# Machine-learning estimates for materials that may not exist

Task: estimate the ML-r²SCAN result for Zn4Lu2AsSi3 in No. 115.
Answer: ωp 4.61 eV

Task: estimate the ML-r²SCAN result for a-As36Nb15Sb8Se41 (remark: a learned potential made the glass).
Answer: static relative permittivity 17.2

Task: estimate the ML-r²SCAN result for Y3Si2In3 in Pmmm.
Answer: ωp 4.65 eV

Q: What does ML-r²SCAN give for (Ca,Ta)Ox-inserted amorphous SiO2/HfO2 (inserted cations: 75% Ca, 25% Ta) (remark: a learned potential made the glass; this method failed a lab check; the HfO2 is largely crystalline)?
A: The ΔVT is -0.703 V.

Q: What does ML-r2SCAN+U give for Y3NbBi2O10 in Pmn21?
A: The predicted energy gap is 2.71 eV.

Q: What does ML-r2SCAN+rVV10 give for the WS2 bilayer (remark: this method failed a lab check)?
A: The separation energy per unit area is 0.344 J m-2.

Task: estimate the ML-RPBE result for the (101) surface of FeCo4Pt4 in I4/mmm.
Answer: DFT (RPBE) adsorption energy for S* -1.52 eV

Task: estimate the ML-r²SCAN result for Si2SnSe3S3 in No. 2 (remark: without LO-TO splitting).
Answer: highest phonon wavenumber at q = 0 (without LO–TO splitting) 588 cm^-1

Q: What does ML-r²SCAN give for NbMn6Al5 in P4/mmm?
A: The predicted energy gap is 0.00 eV.

Task: estimate the ML-HSE06 + SOC result for the GaSb0.5625P0.4375/In0.25Al0.125Ga0.625As interface, coherently strained to (001)-oriented InP (remark: this method failed a lab check).
Answer: valence band lineup (GaP0.4375Sb0.5625 measured from In0.25Al0.125Ga0.625As) 0.31 eV

Task: estimate the ML model of a dielectric-dependent hybrid + SOC result for the Ag0.5K0.5NbO3/LaGaO3 interface, coherently strained to (001)-oriented KTa0.5Nb0.5O3 (remark: this method failed a lab check).
Answer: conduction band lineup (LaGaO3 measured from K0.5Ag0.5NbO3) 2.43 eV

Task: estimate the ML-r2SCAN+U result for Tl2Ni3TeO10 in P63.
Answer: modulus of rigidity 57 GPa